# Approximate values from a learned model for materials that may not exist

[ML-r2SCAN+rVV10] Tc7H6W6Cl7O6 [P-1, triclinic]: bulk modulus = 34.8 GPa